Crystal, Functional, Remark, W_sep [J m⁻²]
Cu3Au(111) in contact with Mo2N(101) (anti-anatase structure), ML-r²SCAN+rVV10, this method failed a lab check, 2.76
Cu(001) on Ti-ended Ti2AlC(0001) (211 MAX structure), ML-r²SCAN+rVV10, this method failed a lab check, 4.32